Estimates for ideal, clean interfaces

Pb(001) on TaC(001) (rock salt structure) | surrogate r2SCAN+rVV10 (remark: this method has passed no lab check, and failed one on pairs that react) | W_sep 0.98 J m⁻²
kagome CoSn(0001) deposited on trigonal TiSe₂(0001) | surrogate r2SCAN+rVV10 | W_sep 1.33 J m⁻²